ML estimates for real and hypothetical materials (not simulated directly)

Within ML-r2SCAN+U, Sc2Ga2MoS2O9F [P21] is found to have a modulus of rigidity of 46.0 GPa.
Ca2MgGa7 intermetallic [P-4m2] was studied in ML-r²SCAN, where its modulus of rigidity equals 31.1 GPa.